Machine-learning estimates, not calculations

## MgAu(110) [Pm-3m]/Ca(100) [Fm-3m] junction
ML-estimated r²SCAN+rVV10 results
W<sub>sep</sub>: 1.65 J m⁻²

## PdAs<sub>2</sub>(110) [Pa-3]/Zr<sub>3</sub>AlN(001) [Cmcm] junction
ML-estimated r²SCAN+rVV10 results
W<sub>sep</sub>: 2.95 J m⁻²

## Pnnm Ti2Se(100) on Pm-3n V3Sb(110)
ML-estimated r²SCAN+rVV10 results
W<sub>sep</sub>: 4.28 J m⁻²

## P63/mmc Ti2AlN(10-10) on Cmcm CaSO4(100)
ML-estimated r²SCAN+rVV10 results
remark: this method failed a lab check: work of separation
W<sub>sep</sub>: 0.46 J m⁻²

## La(001)/BaO-terminated BaSnO<sub>3</sub>(001) (cubic perovskite type) interface
ML-estimated r²SCAN+rVV10 results
remark: this method failed a lab check: a work of adhesion's change between two substrates
W<sub>sep</sub>: 1.31 J m⁻²

## Ta<sub>5</sub>Si<sub>3</sub>(101) [I4/mcm]/SrIn<sub>2</sub>O<sub>4</sub>(100) [Pnma] junction
ML-estimated r²SCAN+rVV10 results
remark: this method failed a lab check: work of separation
W<sub>sep</sub>: 3.71 J m⁻²

## Pm-3m ScPt3(100) on Fd-3m Ti2C(100)
ML-estimated r²SCAN+rVV10 results
W<sub>sep</sub>: 4.2 J m⁻²

## Nb<sub>5</sub>Se<sub>4</sub>(100) [I4/m]/BaTe<sub>2</sub>(112) [I4/mcm] junction
ML-estimated r²SCAN+rVV10 results
remark: this method failed a lab check: work of separation
W<sub>sep</sub>: 0.67 J m⁻²

## Nb<sub>3</sub>Ge(111) [Pm-3n]/MoTe<sub>2</sub>(0001) [P6<sub>3</sub>/mmc] junction
ML-estimated r²SCAN+rVV10 results
remark: this method failed a lab check: work of separation
W<sub>sep</sub>: 1.35 J m⁻²

## MoP(0001) [P-6m2]/Fe<sub>3</sub>Si(110) [Fm-3m] junction
ML-estimated r²SCAN+rVV10 results
W<sub>sep</sub>: 5.08 J m⁻²

## PdHg(101) [P4/mmm]/PdTe(10-10) [P6<sub>3</sub>/mmc] junction
ML-estimated r²SCAN+rVV10 results
W<sub>sep</sub>: 1.22 J m⁻²

## Mo<sub>3</sub>B<sub>2</sub>(110) [P4/mbm]/FeAl<sub>6</sub>(100) [Cmcm] junction
ML-estimated r²SCAN+rVV10 results
W<sub>sep</sub>: 4.17 J m⁻²

## TiSi<sub>2</sub>(001) [Cmcm]/Co(111) [Fm-3m] junction
ML-estimated r²SCAN+rVV10 results
W<sub>sep</sub>: 3.98 J m⁻²

## Pd<sub>3</sub>Sn(111) [Pm-3m]/HfO<sub>2</sub>(111) [Fm-3m] junction
ML-estimated r²SCAN+rVV10 results
remark: this method failed a lab check: work of separation
W<sub>sep</sub>: 0.72 J m⁻²

## YB<sub>4</sub>(100) [P4/mbm]/TaSi<sub>2</sub>(0001) [P6<sub>4</sub>22] junction
ML-estimated r²SCAN+rVV10 results
W<sub>sep</sub>: 2.94 J m⁻²

## ZrGe<sub>2</sub>(010) [Cmcm]/CoGe<sub>2</sub>(201) [Cmce] junction
ML-estimated r²SCAN+rVV10 results
W<sub>sep</sub>: 2.78 J m⁻²